Machine-learning estimates for known or invented materials (not calculations):

ML-r2SCAN+U+rVV10 run on Fr1 I6 U1 (space group No. 5), temp. 300 K finished: isotopically pure lattice thermal conductivity = 0.249 W/(m K)
ML-DFT (r2SCAN) run on Ga2 Sn1 Tc1 (space group No. 113), temp. 300 K finished: isotopically pure lattice thermal conductivity = 4.2 W/(m K)
ML-DFT (r2SCAN) run on B2 C1 N3 Nd1 Th1 (space group No. 155), temperature: 300 finished: mean lattice thermal conductivity with one isotope of each element at 300 K by the Boltzmann equation in r2SCAN = 7.5 W/(m K)
ML-r2SCAN+U run on Ho1 K1 O12 P4 (space group No. 15), temp. 300 K finished: isotopically pure lattice thermal conductivity = 1.29 W/(m K)
ML-r2SCAN+rVV10 run on Ge1 S2 Sn1 (space group No. 26), temp. 300 K finished: isotopically pure lattice thermal conductivity = 2.62 W/(m K)
ML-DFT (r2SCAN) run on As2 K2 Si1 (space group No. 72) finished: mean lattice thermal conductivity with one isotope of each element at 300 K by the Boltzmann equation in r2SCAN = 1.71 W/(m K)
ML-r2SCAN+U run on Cr1 Cu2 O6 Sb1 (space group No. 14), temp. 300 K finished: isotopically pure lattice thermal conductivity = 8.4 W/(m K)
ML-DFT (r2SCAN) run on Cr1 N3 Sr2 (space group No. 2), temp. 300 K finished: isotopically pure lattice thermal conductivity = 4.9 W/(m K)
ML-r2SCAN+U run on Ba2 Bi1 Fe1 O5 (space group No. 11), temp. 300 K finished: isotopically pure lattice thermal conductivity = 1.73 W/(m K)
ML-DFT (r2SCAN) run on Ba8 Ca2 O25 V6 (space group No. 143), temp. 300 K finished: isotopically pure lattice thermal conductivity = 0.87 W/(m K)
ML-r2SCAN+rVV10 run on Ba6In2Bi3P3 (space group Pnma) finished: mean lattice thermal conductivity with one isotope of each element at 300 K by the Boltzmann equation in r2SCAN = 0.87 W/(m K)
ML-DFT (r2SCAN) run on YLa2AlSe6 (space group R3), at 300 K finished: isotopically pure lattice thermal conductivity = 1.08 W/(m K)
ML-DFT (r2SCAN) run on Rb1 Rh5 S8 (space group No. 12), temp. 300 K finished: isotopically pure lattice thermal conductivity = 2.97 W/(m K)
ML-r2SCAN+rVV10 run on Cu12 K3 Rb1 Se8 (space group No. 164), temp. 300 K finished: isotopically pure lattice thermal conductivity = 0.75 W/(m K)
ML-DFT (r2SCAN) run on As2 Mg4 O9 (space group No. 165) finished: mean lattice thermal conductivity with one isotope of each element at 300 K by the Boltzmann equation in r2SCAN = 11.0 W/(m K)
ML-DFT (r2SCAN) run on Ba1 Cu1 Ho2 O5 (space group No. 127), temp. 300 K finished: isotopically pure lattice thermal conductivity = 4.4 W/(m K)
ML-DFT (r2SCAN) run on B1 O2 Sc1 (space group No. 122) finished: mean lattice thermal conductivity with one isotope of each element at 300 K by the Boltzmann equation in r2SCAN = 10.0 W/(m K)
ML-r2SCAN+rVV10 run on Mg1 Sc2 Sn3 Te7 (space group No. 156), temp. 300 K finished: isotopically pure lattice thermal conductivity = 1.31 W/(m K)
ML-DFT (r2SCAN) run on BaThAs2 (space group R-3m) finished: mean lattice thermal conductivity with one isotope of each element at 300 K by the Boltzmann equation in r2SCAN = 5.8 W/(m K)
ML-DFT (r2SCAN) run on F1 O4 Sb3 (space group No. 14), temp. 300 K finished: isotopically pure lattice thermal conductivity = 1.21 W/(m K)
ML-DFT (r2SCAN) run on Fr2Mg3SnP4 (space group Cm) finished: mean lattice thermal conductivity with one isotope of each element at 300 K by the Boltzmann equation in r2SCAN = 2.10 W/(m K)
ML-r2SCAN+rVV10 run on As1 Ca2 Cl1 (space group No. 166), temp. 300 K finished: isotopically pure lattice thermal conductivity = 2.62 W/(m K)
ML-r2SCAN+U run on Ag1 Co1 F8 Zn2 (space group No. 65), temp. 300 K finished: isotopically pure lattice thermal conductivity = 3.07 W/(m K)
ML-DFT (r2SCAN) run on NaYB3N5 (space group Cmcm), at 300 K finished: isotopically pure lattice thermal conductivity = 9.3 W/(m K)